## TlBa2PaO6 (C2/m)
ML-DFT-r2SCAN results
effective mass of holes: 1.2 mₑ

## Co4Rh3 (I4/mmm)
ML-DFT-r2SCAN results
heat of formation: 0.0 eV atom⁻¹

## BaSrYTaO6 (R3), temperature: 300
ML-DFT-r2SCAN results
average lattice thermal conductivity κ_L at room temperature without isotope scattering (Boltzmann transport equation, r2SCAN): 2.1 W/m-K

## Fe(110) on YOF(0001) (rhombohedral oxyfluoride structure)
ML-r2SCAN+rVV10 results
remark: this method failed a lab check
interfacial cleavage energy: 0.6 J/m²

## ZrO2 (zirconium dioxide) (P42/mnm), Nb dopant on a Zr site (Nb(Zr))
ML-DFT-HSE06 results
remark: further charges may be stable
trap level E_t − E_v (0/-1): 4.4 eV

## CuAs (Cmcm)
ML-r2SCAN+rVV10 results
modulus of rigidity (G): 27 GPa

## Mg2ZnGeTe3S (Cm)
ML-HSE06+D3 results
predicted band-gap energy: 1.3 eV

## ZnCr5S8 (Pmmn)
ML-HSE06, on the structure from r2SCAN+rVV10 results
electronic contribution to the relative permittivity at the HSE06 level: 8

## TaIr3(111) (Pm-3m) deposited on LiNbO3(11-20) (R3c)
ML-r2SCAN+rVV10 with HSE06 band edges results
remark: this method failed a lab check
n-type SBH: 1.3 eV

## AlSiON glass (24.8 at.% Al, 15.9 at.% Si, 39.7 at.% O and 19.6 at.% N)
ML-DFT-r2SCAN results
remark: a learned potential made the glass
predicted band gap E_g including band-tail states: 3.4 eV

## Al6Ga2SeS7 (Pm)
ML-r2SCAN+rVV10 results
bulk modulus B: 32 GPa

## 1L-GeS on a Cu(110) electrode
ML-r2SCAN+rVV10 results
rigid work of separation: 1.7 J/m²

## Te3Pb10Se8I6Cl16 (I4/mmm)
ML-HSE06 with spin-orbit coupling results
predicted band-gap energy: 1.6 eV

## Ca3Ag2Ge (P-3m1)
ML-DFT-r2SCAN results
heat of formation: -0.4 eV atom⁻¹

## NaYSc4S8 (R3m)
ML-r2SCAN+rVV10 results
effective mass of electrons: 0.9 mₑ

## Cd4OS3 (I-42m)
ML-r2SCAN+rVV10 results
effective mass of holes: 1.0 mₑ

## KGdSiS4 (P21)
ML-r2SCAN+rVV10 results
predicted band-gap energy: 2.9 eV

## BaMn3GeB2C4 (Cmcm)
ML-DFT-r2SCAN results
bulk modulus B: 107 GPa

## TiAl(101) in contact with SrO-terminated cubic perovskite-structured SrTiO3(001)
ML-r2SCAN+rVV10 results
remark: this method failed a lab check
interfacial cleavage energy: 1.2 J/m²

## GdMgCuS3 (R3m)
ML-HSEsol results
remark: without LO-TO splitting
maximum zone-center phonon frequency (no LO-TO splitting): 355 cm^-1

## YInO3/La0.5Bi0.5LuO3 heterojunction, pseudomorphic on La0.5Bi0.5In0.5Lu0.5O3(001)
an ML model of a dielectric-dependent hybrid+SOC results
remark: this method failed a lab check
E_v(YInO3) - E_v(La0.5Bi0.5LuO3): -0.6 eV

## Ge-Te-Sb-Se glass (27 at.% Te, 19 at.% Sb and 12 at.% Se, balance Ge)
ML-r2SCAN with HSE06's shift results
remark: a learned potential made the glass; this method failed a lab check
predicted Tauc gap: 0.4 eV

## Ga2O2NCl5 (P-1)
ML-r2SCAN+rVV10 results
effective mass of electrons: 23 mₑ

## LiNiScMoO6 (R3)
ML-DFT-HSE06 results
heat of formation: -2.3 eV atom⁻¹

## 1L-ZrNCl on a VN(100) electrode
ML-r2SCAN+rVV10 results
rigid work of separation: 0.5 J/m²

## Si0.5Ge0.5/Si0.4375Ge0.46875Sn0.09375 heterojunction, pseudomorphic on Si0.9375Ge0.0625(001)
ML-HSE06+SOC results
remark: this method failed a lab check
E_c(Si0.4375Ge0.46875Sn0.09375) - E_c(Si0.5Ge0.5): 0.0 eV

## GaAlSb2 (P-4m2), Sb vacancy
ML-DFT-HSE06 results
remark: further charges may be stable
trap level E_t − E_v (+1/0): 0.6 eV

## two-layer NbPS4
ML-r2SCAN+rVV10 results
remark: this method failed a lab check
reversible work of separation per unit interface area: 0.26 J/m²

## Ag2MnSiS4 (I-42m), (111) surface
ML-DFT-r2SCAN results
ionisation energy: 5.6 eV

## MnPd (Pmma), (001) surface plane
an ML model of the study of adsorption in HSE06+D4 (starting from r2SCAN's structures) results
CO adsorption energy (HSE06+D4): -1.2 eV

## BeB12H12 (R-3)
ML-DFT-r2SCAN results
effective mass of electrons: 1.2 mₑ

## PrThCl7 (P21)
ML-r2SCAN+rVV10 results
remark: 4f levels left out
predicted band-gap energy: 4.4 eV